A machine-learned model estimated all of the following values to approximate the stated functional; they are not calculations or measurements. Some random noise has been added.

System: a cobalt interstitial defect next to tungsten replacing indium in ZB InP; functional: ML-predicted HSE06; binding energy (positive if they attract) (between neutral defects): 1.13 eV.
Evaluating the E_bind for neutral defects (positive means attraction) for the (Bi_As + Na_Ga) complex in GaAs with ML-predicted HSE06 gives 0.99 eV.
Note that the ML-predicted HSE06 binding energy (cost of moving the two defects far apart, all species neutral) for one silicon atom in place of a host Mo atom with the gold adatom as its nearest neighbour in ML MoTe2 is about 2.0 eV.
Using ML-predicted HSE06, we find that the pair binding energy (neutral defects, > 0 is attractive) for a Re–Co defect pair (Re(Ce)–Coᵢ) in ceria (CeO₂) (Fm3̄m) is 1.98 eV.
For the pair binding energy (energy released on pairing) for neutral pair from neutral constituents of Si on O's site next to interstitial Ag in ceria (CeO2) (Fm-3m), ML-predicted HSE06 yields 1.7 eV.
Within the ML-predicted HSE06 approximation, the binding energy Eb (neutral defects, > 0 is attractive) for Cu on Zn's site next to interstitial Ru in wurtzite ZnO (P63mc) takes the value about 3.5 eV.
